Surrogate-model predictions for materials that may not exist (not simulated directly)

compound	space group	system	method	remark	result
Bi4As2Se3	No. 164	point defect Be_i	an ML model of the study of a defect (r²SCAN+rVV10, against HSE06's band edges)	further charges may be stable	defect formation energy at mid-gap under the most favorable growth conditions 0.25 eV
alpha-BaSn(PO4)2	-	point defect Cl_O, in the growth that favours it most	ML-r²SCAN with HSE06 band edges	further charges may be stable	E_form (EF at midgap) 1.17 eV
AgZnInSe3	No. 8	point defect H_i	an ML model of the study of a defect (r²SCAN+rVV10, against HSE06's band edges)	further charges may be stable	defect formation energy at mid-gap under the most favorable growth conditions 1.35 eV
Hg3CdSe4	Pmn21	interstitial H	an ML model of the study of a defect (r²SCAN, against HSE06's band edges)	further charges may be stable	defect formation energy at mid-gap under the most favorable growth conditions 0.65 eV
BaMgPF	P4/nmm	P vacancy, in the growth that favours it most	ML-r²SCAN with HSE06 band edges	further charges may be stable	E_form (EF at midgap) 0.41 eV
lithium orthothioborate	No. 62	point defect Mn_Li, in the growth that favours it most	ML-r²SCAN with HSE06 band edges	further charges may be stable	E_form (EF at midgap) 0.97 eV
Ba4LaYAl2S10	P1	S vacancy, in the growth that favours it most	ML-r²SCAN+rVV10 with HSE06 band edges	further charges may be stable	E_form (EF at midgap) 0.35 eV
CaBi2HfO6	No. 146	point defect N_O, in the growth that favours it most	ML-r²SCAN with HSE06 band edges	further charges may be stable	E_form (EF at midgap) 2.82 eV